Surrogate-model predictions

Fm-3m Ag(110) on Pnma Sr2Sn(001); surrogate r²SCAN+rVV10 (remark: this method failed a lab check: work of separation); interface separation energy 1.37 J m⁻²